Surrogate-model predictions

Calculations on a TiN(100)/PtSn(10-10) junction with ML-r2SCAN+rVV10 yield a work of separation of 0.99 J/m².